Machine-learning estimates, not calculations

compound; functional; interfacial work of separation [J/m²]
AgI (110)/Na₃PaF₈ (110); surrogate r²SCAN+rVV10; 0.2
ZnF₂ (110)/CdF₂ (110); surrogate r²SCAN+rVV10; 0.8